Estimates, from a fitted model

For each compound: ML-estimated static dielectric constant; ML-estimated fundamental band gap [eV]; ML-estimated thermal conductivity λ [W/(cm K)]
CuTaSr2O6 [P21/c, No. 14] is 25, 1.8, 0.0314
NaPS is 9, 2.3, 0.0191
AgY(WO4)2 is 14, 3.5, 0.0193
Al0.78In0.22N is 10, 4.1, 0.189
SnMgY2O6 is 15, 5.0, 0.0412
Ca0.47In2Co0.53O4 is 13, 2.5, 0.0343
Mo10Nd26O69 is 18, 3.2, 0.0185
Cd1.37Ta0.63O4 is 16, 3.3, 0.0239
PbGeHfO5 is 38, 3.8, 0.0190
Eu2S3 is 16, 1.7, 0.0192
Nb3GdBa3O12 [R-3, No. 148] is 36, 4.1, 0.0116
FeMnGd2O6 is 22, 1.2, 0.0274
Sc2NiS4 is 16, 1.2, 0.0264
Tm2RuMnO6 is 19, 0.8, 0.0285
NbCeBa2O6 is 38, 1.9, 0.0177
CdNb2O8Zr is 27, 4.0, 0.0204